Surrogate-model predictions

At the estimated r2SCAN+rVV10 level, Ga(010) on TiSi(210) (FeB structure) (remark: this method has passed no lab check, and failed one on pairs that react) shows a W_sep of 2 J m-2.
According to estimated r2SCAN+rVV10, Cmcm BaPd(111) on R-3m Bi2Te3(0001) (remark: this method failed a lab check: work of separation) has a W_sep of 1.1 J m-2.
At the estimated r2SCAN+rVV10 level, I4/m Ti5Te4(110) on Pnma Co2Si(100) shows a W_sep of 2.8 J m-2.
At the estimated r2SCAN+rVV10 level, the monoclinic Ta2Se3(10-1)/orthorhombic GeAsSe(001) interface (remark: this method failed a lab check: work of separation) shows a W_sep of 0.3 J m-2.